Estimates, from a fitted model

For each compound: ML-estimated melting point [K]; ML-estimated thermal conductivity [W/(m K)]; ML-estimated bulk modulus [GPa]
Cs3PrF6: 1200 0.80 27
Sn9Te4: 690 11.0 36
Co2CBrN3: 1000 6.2 60
K3Bi2Cl9: 780 0.476 16
Hf2Sn5: 1400 17.6 90
Ba2Rh3Te2: 1500 5.2 61
V9Ag: 1700 19.5 160
C6EuO24Tc4: 890 3.50 34
Cu2HgSnO4: 1200 3.28 120
I4Pb: 520 0.454 11
CeHo: 1200 9.8 29
EuS2: 1600 2.52 68
YGa3: 1300 41.8 73
Sn3Br10: 340 0.65 9
Tl3PdI5: 590 0.466 15
SmZn3: 1200 18.8 71
Ba2Eu4Sn3: 1500 1.02 28
Cs3GdCl6: 1000 0.78 16
Cs3NdH6: 840 1.37 14
BaScSn4N7: 1800 5.8 140
AuHg (Pm-3m): 720 69 90
CsZn3Br7: 670 0.52 14
NaTi3Br13: 470 0.59 10
Nb5Sn3: 2000 7.4 150
FeF (Cmcm): 1300 7.2 90
P0.95Sb0.05: 830 8.4 27
SrBPF10: 530 1.29 24
CsTi12C3N10: 2700 20.9 210
Rb2Se3Si: 910 0.75 16
Zr1.13Mn1.87: 1700 6.2 130
ErHf2: 2100 14.1 78
Hf7IrO16: 2300 4.64 210